Neural-network predictions for known or invented materials (not simulated directly)

At the ML-r²SCAN level, SrCrSiO6 [P312, trigonal] shows a vibrational free energy (600 K) of -20 meV/atom.

At the ML-r²SCAN+U level, NiHfNbO6 [P42nm] shows a vibrational free energy (600 K) of -47 meV/atom.

According to ML-r²SCAN+rVV10, CaZn4Se5 [I-4] has a vibrational free energy (600 K) of -181 meV/atom.

According to ML-r²SCAN, NiOsO3 [Pm-3m, cubic] has a vibrational free energy (600 K) of -49 meV/atom.

According to ML-r²SCAN+rVV10, C14H10O6Np [C2/m, monoclinic] has a vibrational free energy (600 K) of 123 meV/atom.

According to ML-r²SCAN, InRhO2 [R-3m, rhombohedral] has a vibrational free energy (600 K) of -64 meV/atom.

At the ML-r²SCAN+U level, Mn15O20Br6 [Fm-3m, cubic] shows a vibrational free energy (600 K) of -57 meV/atom.

At the ML-r²SCAN level, CrFeAs2 [Pnnm, orthorhombic] shows a vibrational free energy (600 K) of -133 meV/atom.

At the ML-r²SCAN level, VCu3 [Fm-3m, cubic] shows a vibrational free energy (600 K) of -142 meV/atom.

At the ML-r²SCAN level, ordered Sr0.5Ca0.5SnO3 [Pmn21, orthorhombic] shows a vibrational free energy (600 K) of -60 meV/atom.

According to ML-r²SCAN, Cs2LiLa(BO3)2 [Pbcm, orthorhombic] has a vibrational free energy (600 K) of -58 meV/atom.

At the ML-r²SCAN level, Ta2Ni3O8 [Pbam, orthorhombic] shows a vibrational free energy (600 K) of -38 meV/atom.

At the ML-r²SCAN+rVV10 level, magnesium scandium sulfide [Pbam, orthorhombic] shows a vibrational free energy (600 K) of -103 meV/atom.

According to ML-r²SCAN, Ge(SeO3)2 [P21/c, monoclinic] has a vibrational free energy (600 K) of -32 meV/atom.

At the ML-r²SCAN+rVV10 level, Bi2O4 [P21/c] shows a vibrational free energy (600 K) of -90 meV/atom.

According to ML-r²SCAN+rVV10, SiAsTe3 [P-31m, trigonal] has a vibrational free energy (600 K) of -206 meV/atom.